| Crystal | Space group | Case | Method | Remark | Result |
|---|---|---|---|---|---|
| orthorhombic Y5RhPt2 | Pbam | - | ML-DFT (r2SCAN) | - | ωp 2.26 eV |
| cubic GaN (gallium nitride) | F-43m | Si_Ga | ML-hybrid DFT (HSE06) | further charges may be stable | (+1/0) CTL above the VBM 2.98 eV |
| amorphous Si0.7Al0.3O1.345N0.336 | - | - | ML-DFT (r2SCAN) | a learned potential made the glass | low-frequency dielectric constant 5.83 |
| crystalline Ga3Nb/a-SiO2 | - | - | ML-DFT (r2SCAN) | a learned potential made the glass; this method failed a lab check | effective gate work function φm,eff 4.32 eV |
| BL FeBr2 | - | - | ML-r²SCAN+rVV10 | this method failed a lab check | work of adhesion 0.214 J/m2 |
| ZrMnFeP2 | I-4m2 | (310) surface | an ML model of the study of adsorption in HSE06+D4 (starting from r²SCAN+rVV10's structures) | - | HSE06+D4 adsorption energy of sulfur -2.33 eV |
| RuGa on 4H-SiC(0001) | - | - | ML-r²SCAN with HSE06 band edges | this method failed a lab check | Schottky barrier height for electrons 1.44 eV |
| Ba(BrO2)2·H2O | P21 | - | ML-DFT (r2SCAN) | - | estimated E_gap 4.58 eV |